# Learned estimates of DFT results for real and hypothetical materials (not first-principles results)

ML-DFT (r2SCAN) predicts that trigonal Mg2Sb2AsPO12 in P-31c has an electronic permittivity of 3.43. ML-r2SCAN+U gives TlCaIrWO6 in F-43m an electronic permittivity of 8.8.